Estimated by a model fitted to DFT

ML-predicted r2SCAN+rVV10 gives orthorhombic AuSn4(001) on tetragonal Sn(100) an interfacial work of separation of 0.95 J m⁻².
ML-predicted r2SCAN+rVV10 gives I4/mcm Co2B(110) on Pnma SnSe(100) (remark: this method failed a lab check: work of separation) an interfacial work of separation of 2.14 J m⁻².
ML-predicted r2SCAN+rVV10 predicts that tetragonal Ba3In2O6(001) on tetragonal TaBO4(110) has an interfacial work of separation of 0.9 J m⁻².
ML-predicted r2SCAN+rVV10 gives I4/mmm NbGa3(001) on Pm-3m TiTc(111) an interfacial work of separation of 4.13 J m⁻².
ML-predicted r2SCAN+rVV10 predicts that cubic PdGa(100) on tetragonal Cu2ZnSnS4(001) (remark: this method failed a lab check: work of separation) has an interfacial work of separation of 1.15 J m⁻².
ML-predicted r2SCAN+rVV10 predicts that tetragonal YSi2(103) on cubic Ir2P(110) has an interfacial work of separation of 3.06 J m⁻².
ML-predicted r2SCAN+rVV10 predicts that Zn(0001) on a Nb2C(0001) (anti-CdI2 type) substrate (remark: this method has passed no lab check, and failed one on pairs that react) has an interfacial work of separation of 3.39 J m⁻².
ML-predicted r2SCAN+rVV10 predicts that tetragonal BaNb4O6(100) on orthorhombic InOF(101) (remark: this method failed a lab check: work of separation) has an interfacial work of separation of 2.3 J m⁻².
ML-predicted r2SCAN+rVV10 gives Cmcm LaRh(001) on Pnma Pd3B(001) an interfacial work of separation of 2.96 J m⁻².
ML-predicted r2SCAN+rVV10 predicts that hexagonal YGa2(10-11) on tetragonal TaMoN(001) has an interfacial work of separation of 1.46 J m⁻².
ML-predicted r2SCAN+rVV10 gives Cu3Au(111) on Mo2C(110) (ζ-Fe2N structure) (remark: this method has passed no lab check, and failed one on pairs that react) an interfacial work of separation of 3.27 J m⁻².
ML-predicted r2SCAN+rVV10 predicts that cubic SrO(100) on cubic CrN(100) has an interfacial work of separation of 1.09 J m⁻².
ML-predicted r2SCAN+rVV10 gives cubic ZrMo2(110) on cubic LuIr2(100) an interfacial work of separation of 4.7 J m⁻².
ML-predicted r2SCAN+rVV10 predicts that tetragonal FeF2(001) on rhombohedral Ga3PO7(11-20) has an interfacial work of separation of 2.09 J m⁻².
ML-predicted r2SCAN+rVV10 predicts that cubic Th(100) on cubic RhSi(100) has an interfacial work of separation of 3.23 J m⁻².
ML-predicted r2SCAN+rVV10 gives hexagonal TiB2(0001) on orthorhombic MgB7(001) (remark: this method failed a lab check: work of separation) an interfacial work of separation of 4.44 J m⁻².